Estimates for ideal, clean interfaces

surrogate r²SCAN+rVV10 gives I4/mcm Ta2Ni(110) on Pm-3m Ni3Si(110) an ideal work of separation of 5.76 J/m2.

surrogate r²SCAN+rVV10 gives Fm-3m Ag(100) on P6/mmm YB2(10-10) an ideal work of separation of 2.52 J/m2.

surrogate r²SCAN+rVV10 gives the SrSn(111) [Cmcm]/ditungsten carbide (101) [Pbcn] interface an ideal work of separation of 2.63 J/m2.

surrogate r²SCAN+rVV10 predicts that the ZrRu(110) [Pm-3m]/Sb2Te2Se(0001) [R-3m] interface (remark: this method failed a lab check: work of separation) has an ideal work of separation of 1.79 J/m2.

surrogate r²SCAN+rVV10 gives the neodymium monotelluride (100) [Fm-3m]/lanthanum oxysulfide (01-11) [P-3m1] interface (remark: this method failed a lab check: work of separation) an ideal work of separation of 0.67 J/m2.

surrogate r²SCAN+rVV10 predicts that the BaSiN2(010) [Cmce]/lanthanum zirconate (110) [Fd-3m] interface has an ideal work of separation of 0.67 J/m2.

surrogate r²SCAN+rVV10 predicts that P42/mnm IrO2(110) on P21/c Pt5Se4(001) has an ideal work of separation of 1.08 J/m2.

surrogate r²SCAN+rVV10 gives the calcium(111)–MoSi-terminated trimolybdenum silicide (001) interface (remark: this method has passed no lab check, and failed one on pairs that react) an ideal work of separation of 2.37 J/m2.

surrogate r²SCAN+rVV10 predicts that the nickel monoaluminide (110) [Pm-3m]/PtSn2(111) [Fm-3m] interface has an ideal work of separation of 1.68 J/m2.

surrogate r²SCAN+rVV10 predicts that the KPrS2(10-14) [R-3m]/ScNiBi(100) [F-43m] interface has an ideal work of separation of 1.18 J/m2.

surrogate r²SCAN+rVV10 gives the rhenium(0001) [P6_3/mmc]/bismuth trifluoride (101) [Pnma] interface (remark: this method failed a lab check: work of separation) an ideal work of separation of 1.02 J/m2.

surrogate r²SCAN+rVV10 predicts that the CoPt(001) [P4/mmm]/thorium(100) [Fm-3m] interface has an ideal work of separation of 4.47 J/m2.

surrogate r²SCAN+rVV10 gives the tetrapalladium sulfide (001) [P-42_1c]/sodium chloride (100) [Fm-3m] interface (remark: this method failed a lab check: work of separation) an ideal work of separation of 0.64 J/m2.

surrogate r²SCAN+rVV10 predicts that the YGa2(0001) [P6/mmm]/SrIn2P2(0001) [P6_3/mmc] interface (remark: this method failed a lab check: work of separation) has an ideal work of separation of 3.03 J/m2.

surrogate r²SCAN+rVV10 gives the tantalum nitride (100) [Fm-3m]/strontium telluride (100) [Fm-3m] interface (remark: this method failed a lab check: work of separation) an ideal work of separation of 0.75 J/m2.

surrogate r²SCAN+rVV10 gives the Ti3O(0001) [P-31c]/niobium diselenide (0001) [P6_3/mmc] interface an ideal work of separation of 3.09 J/m2.

surrogate r²SCAN+rVV10 predicts that the palladium diarsenide (110) [Pa-3]/RbLuS2(10-14) [R-3m] interface (remark: this method failed a lab check: work of separation) has an ideal work of separation of 0.58 J/m2.

surrogate r²SCAN+rVV10 gives Pm-3m NiAl(111) on Fm-3m BaTe(100) (remark: this method failed a lab check: work of separation) an ideal work of separation of 1.1 J/m2.

surrogate r²SCAN+rVV10 predicts that I41md NbAs(103) on R-3c Ni3C(11-23) has an ideal work of separation of 3.13 J/m2.

surrogate r²SCAN+rVV10 gives the HfMo2(110) [Fd-3m]/indium monotelluride (110) [Fm-3m] interface an ideal work of separation of 2.81 J/m2.

surrogate r²SCAN+rVV10 predicts that the palladium monogermanide (111) [Pnma]/beryllium oxide (10-10) [P6_3mc] interface (remark: this method failed a lab check: work of separation) has an ideal work of separation of 0.84 J/m2.

surrogate r²SCAN+rVV10 predicts that the copper germanium telluride (101) [Imm2]/tantalum ditelluride (20-1) [C2/m] interface has an ideal work of separation of 0.47 J/m2.

surrogate r²SCAN+rVV10 predicts that the molybdenum ditelluride (001) [P2_1/m]/TiAlN2(110) [P4/mmm] [rock salt (100)] interface has an ideal work of separation of 0.82 J/m2.

surrogate r²SCAN+rVV10 gives the Pt3Ge(101) [I4/mcm]/vanadium(111) [Im-3m] interface an ideal work of separation of 5.25 J/m2.